Surrogate-model predictions

Compound & Space group & Case & Method & Remark & Result \\
\hline
HfZrO4 & Pc & Ti_Zr substitutional defect and the Al-on-Hf substitution on neighbouring sites, an ordered alloy & ML-HSE06 & - & binding energy (positive if they attract) (Al_Hf(-1) + Ti_Zr(0) → Al_Hf–Ti_Zr(-1)) 0.21 eV \\
α-Al2O3 & - & Cl on the O sublattice and the Cu interstitial side by side & ML-predicted HSE06 & - & neutral-state association energy 2.62 eV \\
4H-SiC & - & Cl_Si-S_Si complex & estimated HSE06 & - & binding energy (positive if they attract) (Fermi level at the valence band's top) -2.25 eV \\
crystalline InGaZnO4, with Ga and Zn ordered in rows & - & Fe in place of one In atom next to Sn at an In site & ML-predicted HSE06 & - & Fermi-level-dependent binding energy at the valence band's top -0.36 eV \\
GaP & F-43m & -1 state of As_Ga–V_Ga pair, zinc-blende & estimated r2SCAN & - & activation energy for migration 2.53 eV \\
monoclinic HfO2 & - & nearest-neighbor pair of a Ni atom at an interstitial site and F replacing an O atom & surrogate HSE06 & - & energy lowering upon pairing, F_O(+1) + Ni_i(+1) → F_O–Ni_i(+2) -0.18 eV \\
diamond & - & silver in place of one carbon atom paired with substitutional oxygen on the carbon sublattice & estimated HSE06 & shallow levels aren't counted & thermodynamic -2/-3 level above the valence band 4.61 eV \\
silicon & - & substitutional Bi on the Si sublattice paired with interstitial Na & estimated HSE06 & - & binding energy (positive if they attract) (Fermi level at mid-gap) -0.34 eV \\
cubic ZnTe & - & nearest-neighbor pair of a vacant Zn site and Mg replacing a Zn atom & ML-predicted HSE06 & - & energy lowering upon pairing, Mg_Zn(0) + v_Zn(-2) → Mg_Zn–v_Zn(-2) 0.09 eV \\
β-Ga2O3 & - & Al occupying one Ga site as a nearest neighbour of Mn substituting for Ga & ML-estimated HSE06 & - & energy released by the reaction Al_Ga(0) + Mn_Ga(0) → Al_Ga–Mn_Ga(0) 0.02 eV \\
rhombohedral LaAlO3 & R-3c & complex of tantalum on the aluminum site and a W_Al substitution & surrogate HSE06 & - & binding energy when E_F lies at the valence band's top -0.7 eV \\
tetragonal SrTiO3 & I4/mcm & W occupying one Sr site with Sn occupying one Ti site as its nearest neighbour & ML-estimated HSE06 & - & energy released by the reaction Sn_Ti(0) + W_Sr(0) → Sn_Ti–W_Sr(0) -0.01 eV \\
monoclinic ZrO2 & - & complex of Be replacing a Zr atom and a F_O substitution & ML-HSE06 & - & binding energy when E_F lies at mid-gap 1.01 eV \\
wurtzite ZnO & - & Sn-on-Zn substitution immediately neighbouring the Cr interstitial & ML-predicted HSE06 & - & energy gain upon Sn_Zn(+2) + Cr_i(+1) → Sn_Zn–Cr_i(+3) -0.94 eV \\
AlAs & F-43m & diffusing Mo interstitials [+2], zinc-blende & estimated r2SCAN & - & rate-limiting migration barrier 1.37 eV \\
WSe2 & P63/mmc & Zr atom at an interstitial site, q = +2, bulk 2H & surrogate HSE06 & - & energy barrier for diffusion (excluding formation) 1.77 eV \\
Y2O3 & Ia-3 & +3 state of mobile interstitial Nb, bixbyite & surrogate r2SCAN & - & diffusion barrier 2.16 eV \\
hexagonal La2O3 & - & one K atom in an interstitial position in the first coordination shell of the Ta-on-La substitution & surrogate HSE06 & shallow levels aren't counted & ε(+2/+1) referenced to the valence band edge 4.32 eV \\
wurtzite GaN & P63mc & Ag_Ga substitution next to a Ta atom occupying a Ga site & estimated HSE06 & - & energy lowering upon pairing, Ag_Ga(-1) + Ta_Ga(+2) → Ag_Ga–Ta_Ga(+1) 1.25 eV \\
diamond-cubic Ge & Fd-3m & complex of Te on the Ge site and interstitial Mn & surrogate HSE06 & shallow levels aren't counted & +2/+1 ionization level above the VBM 0.43 eV \\
alpha-quartz SiO2 & P3221 & Si monovacancy in the first coordination shell of an interstitial F atom & estimated HSE06 & shallow levels aren't counted & energy of the -1/-3 transition below the conduction band bottom 2.75 eV \\
rock-salt MgO & - & C_Mg-H_i complex & ML-HSE06 & - & energy gain upon C_Mg(0) + H_i(+1) → C_Mg–H_i(+1) 3.59 eV \\
2H-WS2 & P63/mmc & Ba on the W sublattice and one Ga atom in place of a host W atom on neighbouring sites & estimated HSE06 & - & binding energy of the complex formed via Ba_W(-1) + Ga_W(-1) → Ba_W–Ga_W(-2) 0.83 eV \\
wurtzite AlN & - & Cl on N's site next to S on N's site & surrogate HSE06 & - & stabilization energy of the pair in Cl_N(+2) + S_N(+1) → Cl_N–S_N(+3) -0.95 eV \\
zinc-blende GaAs & F-43m & first-neighbour pair formed by an interstitial H atom and interstitial Li & ML-predicted HSE06 & shallow levels aren't counted & energy of the +2/0 transition below the conduction band bottom 0.96 eV \\